As4SN6 (Pnnm), native N interstitial | ML-DD-RSH-CAM (remark: further charges may be stable) | transition level below conduction band (+1/0) 2.4 eV
Mg5Se4S (Immm), I substituting for Se | ML-DFT-HSE06 (remark: further charges may be stable) | transition level below conduction band (+1/0) 0.0 eV
CsTa3O6(SeO3)2 (P-3m1), Sr substituting for Cs | ML-DFT-HSE06 (remark: further charges may be stable) | transition level below conduction band (+1/0) 0.1 eV
Ca4Al2Si2O11 (C2), N substituting for O | ML-DD-RSH-CAM (remark: further charges may be stable) | transition level below conduction band (+1/0) 6.4 eV
CaZnO2 (Pnma), Tb substituting for Ca | ML-r2SCAN with HSE06 band edges (remark: further charges may be stable; 4f levels left out) | transition level below conduction band (+1/0) 0.0 eV
NaZnP (P4/nmm), Fe substituting for Zn | ML-DD-RSH-CAM (remark: further charges may be stable) | transition level below conduction band (+1/0) 1.6 eV
Ca2SnO4 (Pbam), Al on Sn's site | ML-r2SCAN with HSE06 band edges (remark: further charges may be stable) | transition level below conduction band (+1/0) 3.6 eV
Ca3SeS2 (P-3m1), Sb on Se's site | ML-DFT-HSE06 (remark: further charges may be stable) | transition level below conduction band (+1/0) 2.5 eV
Cs3VO3S (P2_1/m), native S interstitial | ML-r2SCAN with HSE06 band edges (remark: further charges may be stable) | transition level below conduction band (+1/0) 3.7 eV
Ba2SrO3 (Immm), Li substituting for Sr | ML-DD-RSH-CAM (remark: further charges may be stable) | transition level below conduction band (+1/0) 3.7 eV
CaTi2O5 (Pbam), H at an interstitial site | ML-DFT-HSE06 (remark: further charges may be stable) | transition level below conduction band (+1/0) 0.6 eV
β-tellurium trioxide, Cl substituting for O | ML-r2SCAN with HSE06 band edges (remark: further charges may be stable) | transition level below conduction band (+1/0) 0.0 eV
KBeSb (P4/nmm), native Sb interstitial | ML-DFT-HSE06 (remark: further charges may be stable) | transition level below conduction band (+1/0) 1.1 eV
SrLaCaTaO6 (Pc), Zr on La's site | ML-r2SCAN with HSE06 band edges (remark: further charges may be stable) | transition level below conduction band (+1/0) 0.8 eV
Ag3NSeO3 (R3c), Sr on Ag's site | ML-r2SCAN with HSE06 band edges (remark: further charges may be stable) | transition level below conduction band (+1/0) 0.1 eV
Ag2In2SeTe3 (P4_32_12), F substituting for Se | ML-r2SCAN+rVV10 with HSE06 band edges (remark: further charges may be stable) | transition level below conduction band (+1/0) 0.0 eV
Y15FeO16(O2)8 (Ibam), missing Y atom | ML-r2SCAN with HSE06 band edges (remark: further charges may be stable) | transition level below conduction band (+1/0) 2.1 eV
Ga7AlAs8 (F-43m), Si substituting for Ga | ML-r2SCAN with HSE06 band edges (remark: further charges may be stable) | transition level below conduction band (+1/0) 0.0 eV
KDyS2 (R-3m), Cl substituting for S | ML-DFT-HSE06 (remark: further charges may be stable; 4f levels left out) | transition level below conduction band (+1/0) 0.1 eV
CaCd2Sb2 (P-3m1), Al on Cd's site | ML-DD-RSH-CAM (remark: further charges may be stable) | transition level below conduction band (+1/0) 0.0 eV
YSc2N3 (P-3m1), Zr substituting for Y | ML-DFT-HSE06 (remark: further charges may be stable) | transition level below conduction band (+1/0) 0.0 eV
PtSnSe (Pca2_1), Br substituting for Se | ML-DD-RSH-CAM (remark: further charges may be stable) | transition level below conduction band (+1/0) 0.0 eV
Ca6Sb2NP (P2_1/c), Fe substituting for Ca | ML-r2SCAN+rVV10 with HSE06 band edges (remark: further charges may be stable) | transition level below conduction band (+1/0) 1.0 eV
magnesium metatitanate (R-3), H at an interstitial site | ML-DD-RSH-CAM (remark: further charges may be stable) | transition level below conduction band (+1/0) 1.6 eV
Ca2PdO4 (Pbam), Cl substituting for O | ML-DD-RSH-CAM (remark: further charges may be stable) | transition level below conduction band (+1/0) 1.4 eV
MgLuSiO4F (C2/c), missing F atom | ML-r2SCAN with HSE06 band edges (remark: further charges may be stable) | transition level below conduction band (+1/0) 2.0 eV
SrCuScSe2S (Cmcm), Mg substituting for Cu | ML-r2SCAN with HSE06 band edges (remark: further charges may be stable) | transition level below conduction band (+1/0) 0.0 eV
Ba2SnO4 (P21/c), Sc on Ba's site | ML-DFT-HSE06 (remark: further charges may be stable) | transition level below conduction band (+1/0) 0.7 eV
Ba3Y2O6 (I4/mmm), La substituting for Y | ML-DFT-HSE06 (remark: further charges may be stable) | transition level below conduction band (+1/0) 3.5 eV
tricadmium silicate (P4/nmm), H at an interstitial site | ML-DD-RSH-CAM (remark: further charges may be stable) | transition level below conduction band (+1/0) 0.2 eV
RbCuSe4 (P2_12_12_1), F substituting for Se | ML-DD-RSH-CAM (remark: further charges may be stable) | transition level below conduction band (+1/0) 1.6 eV
CdZn4Se4S (Imm2), Al substituting for Zn | ML-r2SCAN with HSE06 band edges (remark: further charges may be stable) | transition level below conduction band (+1/0) 0.0 eV